glassy ZrO2–La2O3 (83.7 mol% ZrO2, 16.3 mol% La2O3) was studied in ML-r2SCAN (remark: a learned potential made the glass), where its static dielectric constant equals 24.4.

glassy Ta45Si37N18 (at.%, 2.353 g/cm3) was studied in ML-r2SCAN (remark: a learned potential made the glass), where its static dielectric constant equals 17.7.

glassy Ge0.7La0.22Sc0.08O0.96N0.59 was studied in ML-r2SCAN (remark: a learned potential made the glass), where its static dielectric constant equals 14.8.

Within ML-r2SCAN, glassy Si0.6Al0.4O0.48N0.88 (remark: a learned potential made the glass) is found to have a static dielectric constant of 8.6.

glassy Te0.53Hf0.47O0.82N0.79 was studied in ML-r2SCAN (remark: a learned potential made the glass), where its static dielectric constant equals 22.4.

Within ML-r2SCAN, glassy W16Se54S30 (at.%) (remark: a learned potential made the glass) is found to have a static dielectric constant of 8.8.

glassy H18N16Si66 (2.081 g/cm3) was studied in ML-r2SCAN (remark: a learned potential made the glass), where its static dielectric constant equals 11.7.

amorphous Te80Si20 oxynitride with 20% N was studied in ML-r2SCAN (remark: a learned potential made the glass), where its static dielectric constant equals 17.9.